Estimates for ideal, clean interfaces

formula & functional & remark & work of interfacial separation [J/m^2] \\
\hline
RbYS$_{2}$(0001) (R$\bar{3}$m) on a K$_{2}$PtS$_{2}$(011) (Immm) substrate & surrogate r²SCAN+rVV10 & - & 0.4 \\
nickel(111) (Fm$\bar{3}$m) on a silver(100) (Fm$\bar{3}$m) substrate & surrogate r²SCAN+rVV10 & - & 2.8 \\
platinum silicide (101) (Pnma) on an Ir$_{3}$Si(110) (I4/mcm) substrate & surrogate r²SCAN+rVV10 & - & 4.3 \\
molybdenum disilicide (110) (I4/mmm) on a Bi$_{4}$Te$_{3}$(10$\bar{1}$4) (R$\bar{3}$m) substrate & surrogate r²SCAN+rVV10 & this method failed a lab check: work of separation & 1.4 \\